ML-r²SCAN gives K2Au(IO3)5 (Cmc21) a K0 of 26.5 GPa.

ML-HSE predicts that As11InGa20Se48 (F222) has a predicted bandgap energy of 1.83 eV.